Learned estimates of DFT results for real and hypothetical materials (not first-principles results):

ML-r²SCAN run on Zr4N5 [I4/m] finished: reflectivity at 550 nm = 26.2 %